| Crystal | Space group | System | Theory | Result |
|---|---|---|---|---|
| (1 1 -1)-oriented CuTe<sub>2</sub>MoO<sub>6</sub> surface | P2/m, monoclinic | - | ML-RPBE | adsorption energy of H by RPBE 0.03 eV |
| (0001)-oriented Si<sub>2</sub>B<sub>7</sub>P<sub>7</sub> surface | R3m, rhombohedral | - | an ML model of the study of adsorption in HSE06 (starting from r2SCAN's structures) | adsorption energy of H by HSE06 -0.91 eV |
| (1 1 0)-oriented Ga<sub>2</sub>Ni<sub>3</sub>Co surface | Pbcn, orthorhombic | - | ML-RPBE | adsorption energy of N by RPBE 0.07 eV |
| CoCu3 | P2 | (10-1) surface | ML-r2SCAN | adsorption energy of NH3 by r2SCAN -0.86 eV |
| (1 1 1)-oriented CuCo<sub>4</sub>Ti<sub>3</sub> surface | I4/mmm, tetragonal | - | ML-r2SCAN | adsorption energy of CO by r2SCAN -2.65 eV |
| (1 1 1)-oriented RhRu<sub>2</sub> surface | Cmcm, orthorhombic | - | ML-r2SCAN | adsorption energy of S by r2SCAN -2.76 eV |
| (3 1 -1)-oriented Au<sub>3</sub>Pd<sub>4</sub>Zr<sub>2</sub> surface | C2/m, monoclinic | - | ML-r2SCAN | adsorption energy of H by r2SCAN -0.48 eV |
| (0 0 1)-oriented Ni<sub>7</sub>Mo<sub>9</sub>P<sub>6</sub> surface | P-1, triclinic | - | ML-r2SCAN | adsorption energy of H by r2SCAN -0.86 eV |
| MoN2 | Cmc21 | (010) surface | ML-RPBE | adsorption energy of H by RPBE -0.48 eV |
| (1 1 1)-oriented RhInPr surface | Pnma, orthorhombic | - | ML-RPBE | adsorption energy of H by RPBE -0.42 eV |
| Zr2Pt7Ni | C2/m | (001) surface | ML-RPBE | adsorption energy of N by RPBE 0.80 eV |
| CeAuAl3 intermetallic | Cc | (010)-oriented surface | ML-RPBE | adsorption energy of H by RPBE -0.38 eV |